Estimated by a model fitted to DFT

tetragonal MnO2 (110)/monoclinic Ga2O3 (100) by ML-estimated r2SCAN+rVV10 -> work of separation W_sep 0.89 J/m^2
Im-3m Mo(110) on I-42d CuGaSe2(101) by ML-estimated r2SCAN+rVV10 (remark: this method failed a lab check: work of separation) -> work of separation W_sep 2.41 J/m^2
cubic LuS (100)/t-ZrO2 (100) by ML-estimated r2SCAN+rVV10 (remark: this method failed a lab check: work of separation) -> work of separation W_sep 1.37 J/m^2
Pd (001)/Nb2C (0001) (anti-CdI2 structure) by ML-estimated r2SCAN+rVV10 (remark: this method has passed no lab check, and failed one on pairs that react) -> work of separation W_sep 5.61 J/m^2
I4/mmm SrO2(001) on Pmn21 Ag3PSe4(110) by ML-estimated r2SCAN+rVV10 -> work of separation W_sep 0.32 J/m^2
orthorhombic SrSi6N8 (010)/B1 LiF (100) by ML-estimated r2SCAN+rVV10 -> work of separation W_sep 0.75 J/m^2
hexagonal NbSe2 (0001)/monoclinic YTaO4 (010) by ML-estimated r2SCAN+rVV10 (remark: this method failed a lab check: work of separation) -> work of separation W_sep 0.3 J/m^2
Al3Sc(111) on B-ended MgB2(0001) (aluminium diboride structure) by ML-estimated r2SCAN+rVV10 (remark: this method has passed no lab check, and failed one on pairs that react) -> work of separation W_sep 4.12 J/m^2
orthorhombic Nb3B4 (001)/rhombohedral HgIn (01-12) by ML-estimated r2SCAN+rVV10 -> work of separation W_sep 2.6 J/m^2
bct In (001)/hexagonal Mg (10-10) by ML-estimated r2SCAN+rVV10 -> work of separation W_sep 1.25 J/m^2
R-3c NdAlO3(10-11) on Pnma YAlO3(110) by ML-estimated r2SCAN+rVV10 -> work of separation W_sep 3.24 J/m^2
FeB-type ZrGe (010)/tetragonal SrGa4 (101) by ML-estimated r2SCAN+rVV10 -> work of separation W_sep 1.83 J/m^2
body-centered cubic Li (110)/NaCl-type TbN (100) by ML-estimated r2SCAN+rVV10 (remark: this method failed a lab check: work of separation) -> work of separation W_sep 1.22 J/m^2
rutile-type IrO2 (101)/3R-CuCrO2 (11-20) by ML-estimated r2SCAN+rVV10 (remark: this method failed a lab check: work of separation) -> work of separation W_sep 1.47 J/m^2
tetragonal YSi2 (001)/tetragonal Ni3P (110) by ML-estimated r2SCAN+rVV10 -> work of separation W_sep 2.88 J/m^2
tetragonal InBi (102)/cubic ZrIr3 (111) by ML-estimated r2SCAN+rVV10 -> work of separation W_sep 2.47 J/m^2
Pnma Ni2Ge(100) on I-42m Cu2ZnGeS4(001) by ML-estimated r2SCAN+rVV10 (remark: this method failed a lab check: work of separation) -> work of separation W_sep 1.56 J/m^2
CoAl (110)/LiCl (001) (rock salt structure) by ML-estimated r2SCAN+rVV10 (remark: this method failed a lab check: a work of adhesion's change between two substrates) -> work of separation W_sep 0.29 J/m^2
bct In (101)/hexagonal InGaO3 (10-10) by ML-estimated r2SCAN+rVV10 (remark: this method failed a lab check: work of separation) -> work of separation W_sep 1.01 J/m^2
hexagonal BaAg5 (10-10)/cubic GaAs (100) by ML-estimated r2SCAN+rVV10 (remark: this method failed a lab check: work of separation) -> work of separation W_sep 1.49 J/m^2
cubic LaPd3 (110)/hexagonal NbB2 (0001) by ML-estimated r2SCAN+rVV10 -> work of separation W_sep 4.12 J/m^2
hexagonal TaB2 (10-11)/cubic InSb (110) by ML-estimated r2SCAN+rVV10 (remark: this method failed a lab check: work of separation) -> work of separation W_sep 1.07 J/m^2
TiAl (101)/ZnO (10−10) (wurtzite structure) by ML-estimated r2SCAN+rVV10 (remark: this method failed a lab check: a work of adhesion's change between two substrates) -> work of separation W_sep 2.35 J/m^2
cubic TaN (100)/orthorhombic PdP2O6 (010) by ML-estimated r2SCAN+rVV10 (remark: this method failed a lab check: work of separation) -> work of separation W_sep 1.63 J/m^2